According to ML-r2SCAN, the (110) surface of LaWN3 (space group C2/c) has a valence band maximum below the vacuum level of 4.91 eV.